A fitted model's guesses for possibly hypothetical materials:

1. AlSb(110) contacted by Ta2N(10-10): ML-r2SCAN+rVV10 with HSE06 band edges (remark: this method failed a lab check) n-type Schottky barrier 1.02 eV
2. Li3As(10-10) contacted by Pd(100), coincidence cell 3: ML-r2SCAN+rVV10 with HSE06 band edges (remark: this method failed a lab check) n-type Schottky barrier 0.12 eV
3. BaZrO3(100) contacted by ScPt(110): ML-r2SCAN+rVV10 with HSE06 band edges (remark: this method failed a lab check) n-type Schottky barrier 0.65 eV
4. Bi4O7(100) contacted by HfTe5(010), coincidence cell 2: ML-r2SCAN+rVV10 with HSE06 band edges (remark: this method failed a lab check) n-type Schottky barrier 1.18 eV
5. Pm-3m TiRe(111) on Pm-3m TlBr(110): ML-r2SCAN+rVV10 with HSE06 band edges (remark: this method failed a lab check) n-type Schottky barrier -0.01 eV
6. La2O2S(0001) contacted by Cu(111): ML-r2SCAN+rVV10 with HSE06 band edges (remark: this method failed a lab check) n-type Schottky barrier 1.51 eV
7. AlGaN2(010) [wurtzite (10-10)] contacted by TiSi2(111) (Fddd), coincidence cell 2: ML-r2SCAN+rVV10 with HSE06 band edges (remark: this method failed a lab check) n-type Schottky barrier 1.62 eV
8. MgTiO3(0001) contacted by Pd(111): ML-r2SCAN+rVV10 with HSE06 band edges (remark: this method failed a lab check) n-type Schottky barrier 2.21 eV
9. InGaN2(010) [wurtzite (10-10)] contacted by TmTl(100), coincidence cell 2: ML-r2SCAN+rVV10 with HSE06 band edges (remark: this method failed a lab check; 4f levels left out) n-type Schottky barrier -0.12 eV
10. CaO(100) contacted by Hf3Si2(110), coincidence cell 2: ML-r2SCAN+rVV10 with HSE06 band edges (remark: this method failed a lab check) n-type Schottky barrier 1.05 eV
11. AlAs(100) contacted by Mo3Si(100): ML-r2SCAN+rVV10 with HSE06 band edges (remark: this method failed a lab check) n-type Schottky barrier 1.08 eV
12. Nd2O2S(0001) contacted by Ag(100): ML-r2SCAN+rVV10 with HSE06 band edges (remark: this method failed a lab check; 4f levels left out) n-type Schottky barrier 1.50 eV
13. NaBr(110) contacted by Pd4Se(100): ML-r2SCAN+rVV10 with HSE06 band edges (remark: this method failed a lab check) n-type Schottky barrier 2.11 eV
14. BaMoO4(001) contacted by W2C(101): ML-r2SCAN+rVV10 with HSE06 band edges (remark: this method failed a lab check) n-type Schottky barrier 0.91 eV
15. ZnSnP2(110) contacted by MoP(0001), coincidence cell 4: ML-r2SCAN+rVV10 with HSE06 band edges (remark: this method failed a lab check) n-type Schottky barrier 0.92 eV
16. Li2Te(111) contacted by YSi(111): ML-r2SCAN+rVV10 with HSE06 band edges (remark: this method failed a lab check) n-type Schottky barrier 1.16 eV